Crystal & Space group & Method & Remark & Minimum lattice thermal conductivity [W/m-K] \\
\hline
Ca2Ag4GeAs3 & P-4m2 & ML-r2SCAN & probably metallic, and in good metals electrons carry most of the heat & 0.522 \\
PbCrO5As & P2221 & ML-r²SCAN+U & - & 1.01 \\
Ru3TaTi2 & P4/mmm & ML-r2SCAN & probably metallic, and in good metals electrons carry most of the heat & 1.14 \\
Ca2Au2Mg2Sr & R-3m & ML-r2SCAN & probably metallic, and in good metals electrons carry most of the heat & 0.381 \\
NdRh3Si2 & P6/mmm & ML-r2SCAN & probably metallic, and in good metals electrons carry most of the heat & 1.14 \\
Ta2Mg4O9 & P-1 & ML-r2SCAN & - & 1.56 \\
BiHg6Cs3 & R3m & ML-r²SCAN+rVV10 & - & 0.200 \\
Ti6NS & R32 & ML-r2SCAN & probably metallic, and in good metals electrons carry most of the heat & 1.39 \\
Sc3Pd4Ge2Ga2 & Immm & ML-r2SCAN & probably metallic, and in good metals electrons carry most of the heat & 0.87 \\
InAl4N5 & Cmc21 & ML-r2SCAN & - & 2.10 \\
Nb4NiC2Se4 & P2/m & ML-r2SCAN & probably metallic, and in good metals electrons carry most of the heat & 0.98 \\
Ti2Eu8Br & C2/m & ML-r2SCAN & probably metallic, and in good metals electrons carry most of the heat & 0.271 \\